Surrogate-model predictions

According to estimated HSE06, titanium replacing a hafnium atom next to an extra, interstitial chromium atom in polar orthorhombic HfO2 (remark: shallow levels aren't counted) has a location of ε(-1/-2) above the valence band edge of 5.03 eV.
According to surrogate HSE06, Ge on Si's site next to Pt on Si's site in silicon (remark: shallow levels aren't counted) has a +1/0 charge-state transition energy above the VBM of 0.34 eV.
According to ML-estimated HSE06, Mn occupying one Ga site in the first coordination shell of Sb at a site normally held by Ga in α-GaN (remark: shallow levels aren't counted) has a ε(+3/+2) referenced to the valence band edge of 0.05 eV.
According to estimated HSE06, a complex of I substituting for O and the Hf_Al substitutional defect at nearest-neighbour separation in theta-Al2O3 (remark: shallow levels aren't counted) has a position of the 0/-1 level above the VBM of 6.46 eV.
At the ML-HSE06 level, substitutional F on the C sublattice next to an extra, interstitial Cr atom in 4H-SiC (P63mc) (remark: shallow levels aren't counted) shows a ε(0/-1) − E_V of 2.83 eV.
According to surrogate HSE06, the nearest-neighbour pair of the V_O defect and interstitial C in monoclinic ZrO2 (remark: shallow levels aren't counted) has a location of ε(-1/-2) above the valence band edge of 4.86 eV.
At the ML-estimated HSE06 level, substitutional Fe on the Ge site paired with substitutional Sn on the Ge site at nearest-neighbour distance in tetragonal GeO2 (remark: shallow levels aren't counted) shows a E(+2/+1) − E_VBM of 0.13 eV.
According to ML-estimated HSE06, the Nb_Ga-Na_i pair in β-Ga2O3 (remark: shallow levels aren't counted) has a +2/+1 charge-state transition energy above the VBM of 3.17 eV.
At the surrogate HSE06 level, the 1NN complex of interstitial H with the Ga_Al substitutional defect in wurtzite AlN (remark: shallow levels aren't counted) shows a location of ε(+1/-1) above the valence band edge of 3.28 eV.
At the surrogate HSE06 level, the As_Si-N_i pair in α-quartz SiO2 (P3221) (remark: shallow levels aren't counted) shows a ε(+3/+2) − E_V of 0 eV.